1. Ba2NiRh in R3m: ML-r²SCAN small-sphere absorption in water over the 700–1350 nm range 6.9 μm²/μm³
2. W<sub>31</sub>Rh<sub>7</sub>Sn<sub>7</sub>AgMn<sub>7</sub> in Fm-3m: ML-r²SCAN small-sphere absorption in water over the 700–1350 nm range 3.5 μm²/μm³
3. barium scandium sulfide (Ba<sub>2</sub>ScS<sub>3</sub>) in P-3m1: ML-r2SCAN+rVV10 small-sphere absorption in water over the 700–1350 nm range 24 μm²/μm³
4. lanthanum bismuth sulfide (La<sub>6</sub>BiS<sub>4</sub>) in P1: ML-r²SCAN small-sphere absorption in water over the 700–1350 nm range 11 μm²/μm³